## melt-quenched amorphous Ti–Ge–Se (68 at.% Ti, 7 at.% Ge and 25 at.% Se)
ML-r2SCAN with HSE06's shift results
remark: a learned potential made the glass; this method failed a lab check
estimated Tauc gap: 2.86 eV

## amorphous As29Se71
ML-r2SCAN with HSE06's shift results
remark: a learned potential made the glass; this method failed a lab check
estimated Tauc gap: 1.55 eV

## melt-quenched amorphous aluminum lead niobium oxide (Pb/(Al+Pb+Nb) = 0.11, Nb/(Al+Pb+Nb) = 0.11)
ML-r2SCAN with HSE06's shift results
remark: a learned potential made the glass; this method failed a lab check
estimated Tauc gap: 4.34 eV

## amorphous La72Zr28 oxynitride with 10% N
ML-r2SCAN with HSE06's shift results
remark: a learned potential made the glass; this method failed a lab check
estimated Tauc gap: 3.72 eV

## amorphous Ca78Ta22 oxide
ML-r2SCAN with HSE06's shift results
remark: a learned potential made the glass; this method failed a lab check
estimated Tauc gap: 4.98 eV

## amorphous Hf64Ti36 oxynitride with 47% N
ML-r2SCAN with HSE06's shift results
remark: a learned potential made the glass; this method failed a lab check
estimated Tauc gap: 3.06 eV

## melt-quenched amorphous AlTaLaOx (Al:Ta:La = 52:24:24)
ML-r2SCAN with HSE06's shift results
remark: a learned potential made the glass; this method failed a lab check
estimated Tauc gap: 5.26 eV

## amorphous Ni53Hf24Nb23 oxide
ML-r2SCAN with HSE06's shift results
remark: a learned potential made the glass; this method failed a lab check
estimated Tauc gap: 4.19 eV

## melt-quenched amorphous In-Si-Al-O-N (cation ratio In:Si:Al = 49:28:23, N/(N+O) = 0.5)
ML-r2SCAN with HSE06's shift results
remark: a learned potential made the glass; this method failed a lab check
estimated Tauc gap: 2.69 eV

## melt-quenched amorphous silicon germanium aluminum oxide (Ge/(Si+Ge+Al) = 0.09, Al/(Si+Ge+Al) = 0.09)
ML-r2SCAN with HSE06's shift results
remark: a learned potential made the glass; this method failed a lab check
estimated Tauc gap: 6.26 eV

## amorphous Si75Ni21Zr4 oxide
ML-r2SCAN with HSE06's shift results
remark: a learned potential made the glass; this method failed a lab check
estimated Tauc gap: 5.49 eV

## melt-quenched amorphous Mg–Sb–Te–Se (17 at.% Mg, 17 at.% Sb, 15 at.% Te and 51 at.% Se)
ML-r2SCAN with HSE06's shift results
remark: a learned potential made the glass; this method failed a lab check
estimated Tauc gap: 1.35 eV

## amorphous Bi62Al33Ge5 oxide
ML-r2SCAN with HSE06's shift results
remark: a learned potential made the glass; this method failed a lab check
estimated Tauc gap: 3.43 eV

## melt-quenched amorphous silicon lanthanum strontium oxide (La/(Si+La+Sr) = 0.17, Sr/(Si+La+Sr) = 0.07)
ML-r2SCAN with HSE06's shift results
remark: a learned potential made the glass; this method failed a lab check
estimated Tauc gap: 6.59 eV

## amorphous Ca62Ti17Bi11Al10 oxide
ML-r2SCAN with HSE06's shift results
remark: a learned potential made the glass; this method failed a lab check
estimated Tauc gap: 4.10 eV

## melt-quenched amorphous Ge–Si–Te–S (17 at.% Ge, 29 at.% Si, 16 at.% Te and 38 at.% S)
ML-r2SCAN with HSE06's shift results
remark: a learned potential made the glass; this method failed a lab check
estimated Tauc gap: 1.39 eV

## melt-quenched amorphous SiSrKOx (Si:Sr:K = 72:21:7)
ML-r2SCAN with HSE06's shift results
remark: a learned potential made the glass; this method failed a lab check
estimated Tauc gap: 6.34 eV

## melt-quenched amorphous AlBiZnOx (Al:Bi:Zn = 50:39:11)
ML-r2SCAN with HSE06's shift results
remark: a learned potential made the glass; this method failed a lab check
estimated Tauc gap: 3.67 eV

## melt-quenched amorphous Al-Si-O-N (cation ratio Al:Si = 52:48, N/(N+O) = 0.3)
ML-r2SCAN with HSE06's shift results
remark: a learned potential made the glass; this method failed a lab check
estimated Tauc gap: 5.35 eV

## amorphous Zr71Ti23Nb6 oxide
ML-r2SCAN with HSE06's shift results
remark: a learned potential made the glass; this method failed a lab check
estimated Tauc gap: 4.36 eV

## amorphous Sn75Ge25 oxide
ML-r2SCAN with HSE06's shift results
remark: a learned potential made the glass; this method failed a lab check
estimated Tauc gap: 2.43 eV

## melt-quenched amorphous ZrTaHfAlOx (Zr:Ta:Hf:Al = 38:27:24:11)
ML-r2SCAN with HSE06's shift results
remark: a learned potential made the glass; this method failed a lab check
estimated Tauc gap: 4.93 eV

## melt-quenched amorphous tellurium zirconium oxide (Te0.63Zr0.37O2)
ML-r2SCAN with HSE06's shift results
remark: a learned potential made the glass; this method failed a lab check
estimated Tauc gap: 3.78 eV

## amorphous Zn30Al17Se20Te33
ML-r2SCAN with HSE06's shift results
remark: a learned potential made the glass; this method failed a lab check
estimated Tauc gap: 1.69 eV